Estimates from a network trained on simulations for known or invented materials (not calculations):

melt-quenched amorphous zinc silicon indium aluminum oxide (Zn₀.₃₈Si₀.₃₁In₀.₂Al₀.₁₁O₁.₄₆₅) by ML-r2SCAN+rVV10 (remark: a learned potential made the glass) -> mass density ρm 4.45 g/cm^3
a-W-Co-Mo (33 at.% Co and 22 at.% Mo, balance W) by ML-r2SCAN (remark: a learned potential made the glass) -> mass density ρm 14.48 g/cm^3